Compound & Space group & Case & Functional & Remark & (1+/0) donor level above the valence band [eV] \\
\hline
Ag2InAlTe4 & Pmn21 & interstitial Al & ML-r2SCAN with HSE06 band edges & further charges may be stable & 1.23 \\
tetragonal copper cadmium germanium selenide & I-42m & Mg$_{Cu}$ & ML-r2SCAN with HSE06 band edges & further charges may be stable & 0.85 \\
Na3Lu5Ag2F20 & P21/m & Lu vacancy & ML-HSE06 & further charges may be stable & 0.34 \\
tetragonal CuInSiS$_4$ & I-4 & Mg$_{In}$ & ML-DD-RSH-CAM & further charges may be stable & 0.65 \\
triclinic Sb$_2$S$_6$O$_{21}$ & P-1 & H$_{O}$ & ML-r2SCAN+rVV10 with HSE06 band edges & further charges may be stable & 2.57 \\
orthorhombic yttrium molybdate & Pbcn & Y$_{i}$ & ML-r2SCAN with HSE06 band edges & further charges may be stable & 4.67 \\
hexagonal aluminium monosulfide & P-6m2 & F$_{S}$ & ML-r2SCAN+rVV10 with HSE06 band edges & further charges may be stable & 1.39 \\
orthorhombic magnesium silicon diphosphide & Pna2$_1$ & Se$_{P}$ & ML-r2SCAN with HSE06 band edges & further charges may be stable & 1.94 \\
orthorhombic CaZnCdO$_3$ & Imm2 & O$_{i}$ & ML-r2SCAN with HSE06 band edges & further charges may be stable & 0.59 \\
monoclinic Ag$_2$P$_3$ & C2/m & C$_{P}$ & ML-r2SCAN with HSE06 band edges & further charges may be stable & 0.10 \\
Cu2WO4 & P-1 & N on O's site & ML-HSE06 & further charges may be stable & 0.14 \\
monoclinic Ba$_3$Si$_2$As$_4$ & C2/c & O$_{As}$ & ML-r2SCAN+rVV10 with HSE06 band edges & further charges may be stable & 1.32 \\